These calculated values have been blurred a little, so none is exact

Q: What does approximate HSE06 give for scandium replacing a silicon atom in 4H-SiC?
A: The thermodynamic 0/-1 level above the valence band is 0.68 eV.

Task: estimate the approximate HSE06 result for a complex of Cl replacing an O atom and a V_O vacancy in monoclinic ZrO2.
Answer: ε(0/-1) above the valence band maximum 4.52 eV

Q: What does approximate HSE06 give for F on the O sublattice next to the Al monovacancy in α-Al2O3?
A: The -1/-2 ionization level above the VBM is 1.78 eV.